Estimates, from a fitted model

Table. ML-estimated atomic volume [Å³].
Ce6Mg22.94Cd0.06Sb: 26
Tb3SiS6I: 23
W₃H₂OI: 15.0
ErIAg₂: 24
Ca₂RhTaO₆: 11.6
Cs2PtC4N4: 23
Ag₃ScAl₂O₆ (space group P2₁/c): 12.1
Mg₂PtCl₁₂O₆F₆: 19.8
Ta₂.₉₂Zr₀.₀₈B₄: 10.3
Sc₂NbAgO₆: 12.2
LuPOsO: 14.9
RbZn₂V₃O₁₀: 14.7
NaV2Cu2O10: 13.0
Co₃Ti₂P₂O₁₄: 11.6
HNO₃: 10.7
EuNi₁₀N₆: 10.3
CN₃Br₂: 19.5
Na3Cr2BiO6: 11.6
ZnAgNO₄ (space group P2₁/c): 12.8
TmCd4B3O10: 11.7
LiNi2: 12.0
Zr₂Hg₆S₇: 24
K₂ZnH₁₄C₄N₆O₈: 10.2
Ge₀.₁₈Sn₀.₈₂Se: 26